Rough figures, taken from calculations and perturbed at random

At the approximate HSE06 level, Lu replacing a Hf atom beside Ca replacing a Hf atom in monoclinic HfO2 shows a binding energy (positive if they attract) (Ca_Hf(-2) + Lu_Hf(-1) → Ca_Hf–Lu_Hf(-3)) of -0.42 eV.